{"formula": "ScPdAuV", "sg": "F4̄3m, No. 216", "xc": "ML-r2SCAN meta-GGA", "Poisson ratio": 0.379}
{"formula": "YLa₂Ga", "sg": "Cmcm, No. 63", "xc": "ML-r2SCAN meta-GGA", "Poisson ratio": 0.290}
{"formula": "Na2CuBr3", "sg": "Pnma", "xc": "ML-r²SCAN+rVV10", "Poisson ratio": 0.298}
{"formula": "BaSnIr2Mn2", "sg": "P4mm", "xc": "ML-r2SCAN meta-GGA", "Poisson ratio": 0.272}
{"formula": "Sc4Ni2Y5", "sg": "P2/m", "xc": "ML-r2SCAN meta-GGA", "Poisson ratio": 0.299}
{"formula": "SrMg₂Pd₂", "sg": "I4/mmm, No. 139", "xc": "ML-r2SCAN meta-GGA", "Poisson ratio": 0.323}
{"formula": "SrAl₂Si₂", "sg": "Cmcm, No. 63", "xc": "ML-r2SCAN meta-GGA", "Poisson ratio": 0.261}
{"formula": "Pd₇Ti", "sg": "I4/mmm, No. 139", "xc": "ML-r2SCAN meta-GGA", "Poisson ratio": 0.346}
{"formula": "Ac2Te4O11", "sg": "C2/c", "xc": "ML-r2SCAN meta-GGA", "Poisson ratio": 0.247}
{"formula": "Ti₂TaSb", "sg": "P4₂/mmc, No. 131", "xc": "ML-r2SCAN meta-GGA", "Poisson ratio": 0.337}
{"formula": "Sc₅Nb₄Ga₂Cu₄B₁₂", "sg": "I4̄3m, No. 217", "xc": "ML-r2SCAN meta-GGA", "Poisson ratio": 0.219}
{"formula": "MgAl₂GaNi₂", "sg": "P2₁/m, No. 11", "xc": "ML-r2SCAN meta-GGA", "Poisson ratio": 0.284}
{"formula": "Y₃VPt₈", "sg": "R3m, No. 160", "xc": "ML-r2SCAN meta-GGA", "Poisson ratio": 0.305}
{"formula": "Ba₂CaGa₂Ge₂", "sg": "Immm, No. 71", "xc": "ML-r2SCAN meta-GGA", "Poisson ratio": 0.228}
{"formula": "LiHf₄Co₂Ag", "sg": "C222₁, No. 20", "xc": "ML-r2SCAN meta-GGA", "Poisson ratio": 0.306}
{"formula": "NaCaVO₄", "sg": "Cmcm, No. 63", "xc": "ML-r2SCAN meta-GGA", "Poisson ratio": 0.299}
{"formula": "H₂SO₃", "sg": "P2₁2₁2₁, No. 19", "xc": "ML-r²SCAN+rVV10", "Poisson ratio": 0.242}
{"formula": "LaCrO₃", "sg": "Pnma, No. 62", "xc": "ML-r²SCAN+U", "Poisson ratio": 0.282}
{"formula": "Co3Rh2Ir", "sg": "P4/mmm", "xc": "ML-r2SCAN meta-GGA", "Poisson ratio": 0.300}
{"formula": "Nb₆W₅Mn", "sg": "Immm, No. 71", "xc": "ML-r2SCAN meta-GGA", "Poisson ratio": 0.335}
{"formula": "CuSi₆₄", "sg": "R3̄m, No. 166", "xc": "ML-r2SCAN meta-GGA", "Poisson ratio": 0.229}
{"formula": "Ti₉MnSi₃Ni₆O₆", "sg": "P6/mmm, No. 191", "xc": "ML-r2SCAN meta-GGA", "Poisson ratio": 0.278}
{"formula": "CaCrCoP2", "sg": "I-4m2", "xc": "ML-r2SCAN meta-GGA", "Poisson ratio": 0.211}
{"formula": "CaBi₃S₆", "sg": "P2₁/m, No. 11", "xc": "ML-r²SCAN+rVV10", "Poisson ratio": 0.342}
{"formula": "Ba₆SbSe₄", "sg": "Cmcm, No. 63", "xc": "ML-r²SCAN+rVV10", "Poisson ratio": 0.267}
{"formula": "Na₇Sr₂₄InO₈", "sg": "Pmm2, No. 25", "xc": "ML-r²SCAN+rVV10", "Poisson ratio": 0.273}
{"formula": "Zn₂CrN₃", "sg": "Cmc2₁, No. 36", "xc": "ML-r2SCAN meta-GGA", "Poisson ratio": 0.329}
{"formula": "SrLaPdAu", "sg": "Amm2", "xc": "ML-r2SCAN meta-GGA", "Poisson ratio": 0.338}
{"formula": "Hf₂Mn₂Ag₂InAl", "sg": "P4̄m2, No. 115", "xc": "ML-r2SCAN meta-GGA", "Poisson ratio": 0.312}
{"formula": "Ca₃₉Y₂₁In₃Au", "sg": "P6/mmm, No. 191", "xc": "ML-r2SCAN meta-GGA", "Poisson ratio": 0.243}
{"formula": "Sc3Ru2Zn4", "sg": "C2/m", "xc": "ML-r2SCAN meta-GGA", "Poisson ratio": 0.335}
{"formula": "Y4Tc7As6", "sg": "Im-3m", "xc": "ML-r2SCAN meta-GGA", "Poisson ratio": 0.263}